formula	space group	theory	remark	d ln M/d ln V
DyCo₂Si₂	I4/mmm, no. 139	ML-DFT-r2SCAN	4f moments left out	5.67
FeIn₂S₃Se	P1, no. 1	ML-r²SCAN+rVV10	-	0.06
MnGeBi₂	Pmn2₁, no. 31	ML-DFT-r2SCAN	-	0.55
V₃CoP₄	Pm, no. 6	ML-DFT-r2SCAN	-	6.38